GaZn2PdLi (space group Cmcm, orthorhombic) | ML-r2SCAN | unscreened Drude plasma energy: 6.45 eV
La3Au4Al4 (space group Immm) | ML-r2SCAN | unscreened Drude plasma energy: 3.71 eV